# Learned estimates of DFT results (not simulated directly)

## HfₓSi₁₋ₓO₂ (x = 0.9) deposited on Si₃Ge
ML-r2SCAN with hybrid band edges results
remark: a learned potential made the glass; this method failed a lab check
conduction band offset (CBO, barrier for electrons): 1.9 eV

## nickel cadmium tin telluride (Ni₆Cd₂Sn₂Te) in P-3m1, single Te ↔ Ni site swap, charge: 0
ML-r2SCAN results
formation energy of a close antisite pair: 2.5 eV